These calculated values have been blurred a little, so none is exact

[approximate HSE06] HfZrO4 (Pc), fluorine atom occupying an oxygen site next to gallium in place of one hafnium atom, an ordered alloy (remark: the host may rearrange around Ga_Hf(+1)): binding energy (positive if they attract) (Fermi level at the host's own trapped hole's level) = 0.12 eV
[approximate HSE06] wurtzite GaN, one C atom in place of a host N atom and substitutional F on the N site on neighbouring sites: +1/-1 level, VBM-referenced = 3.34 eV
[approximate HSE06] α-quartz SiO2, sulfur on the oxygen site beside magnesium on the silicon site: transition level for 0/-1 relative to the VBM = 4.23 eV
[approximate HSE06] zinc-blende GaSb, tellurium at an antimony site next to an extra, interstitial hydrogen atom (remark: the host may rearrange around Te_Sb–H_i(0)): binding energy (positive if they attract) (Fermi level at the valence band's top) = -0.25 eV
[approximate HSE06] β-Si3N4 (P63/m), nearest-neighbor pair of a H_i interstitial and Mg on the Si site: position of the 0/-1 level above the VBM = 1.17 eV
[approximate HSE06] ferroelectric orthorhombic HfO2, C_O-N_O complex (remark: C_O–N_O(+5) may not be converged): transition level above valence band (+5/+3) = 2.12 eV
[approximate HSE06] h-BN (P63/mmc), first-neighbour pair formed by the N_B substitutional defect and the H interstitial (remark: the host may rearrange around N_B–H_i(-1)): binding energy (positive if they attract) (N_B(0) + H_i(-1) → N_B–H_i(-1)) = 1.15 eV
[approximate HSE06] wurtzite AlN, C atom occupying a N site next to the N vacancy: binding energy (attraction positive) for C_N(0) + v_N(+2) → C_N–v_N(+2) = 1.46 eV
[approximate HSE06] 4H-SiC (P63mc), complex of interstitial H and a N interstitial (remark: N_i can rearrange into a lower defect): binding energy (positive if they attract) (between neutral defects) = 3.95 eV
[approximate HSE06] Si, 0 state of vacancy-assisted Al on Si sites (with V_Si), diamond-cubic, unpaired electrons: 1: kinetic barrier to long-range diffusion (in all three dimensions) = 1.66 eV
[approximate HSE06] β-Ga2O3, nearest-neighbor pair of zinc at a gallium site and lithium on the gallium site (remark: the host may rearrange around Li_Ga–Zn_Ga(+1)): fixed-charge binding energy for Li_Ga(+1) + Zn_Ga(0) → Li_Ga–Zn_Ga(+1) = 1.06 eV
[approximate HSE06] InGaZnO4 (P2/m), complex of Al in place of one Zn atom and a Li_Zn substitution, an ordered alloy: binding energy (positive if they attract) (Al_Zn(+1) + Li_Zn(0) → Al_Zn–Li_Zn(+1)) = 0.23 eV
[approximate r2SCAN] C, Pt interstitial [0], diamond-cubic: diffusion barrier (in all three dimensions) = 4.56 eV
[approximate HSE06] CaF2 (Fm-3m), vacant calcium site next to an extra, interstitial hydrogen atom: transition level above valence band (0/-1) = 1.47 eV
[approximate HSE06] Ge (Fd-3m), interstitial Sn [0], diamond-cubic (remark: The lowest form's or the saddle's largest moves, in the smaller cell and then in HSE06, add up to over 0.8 Å, so HSE06's value is less sure): migration barrier (in all three dimensions) = 0.91 eV
[approximate HSE06] α-Al2O3 (R-3c), Ga_Al-V_Al pair (remark: Ga_Al–v_Al can rearrange into a lower defect; v_Al can rearrange into a lower defect): binding energy for Ga_Al(0) + v_Al(-1) → Ga_Al–v_Al(-1) = -0.11 eV